Learned estimates of DFT results for materials that may not exist (not first-principles results)

crystal & symmetry & method & static k value \\
\hline
orthorhombic Na₃AgCu₄O₈ & Cmm2 & ML-r2SCAN+U and HSE06 & 9 \\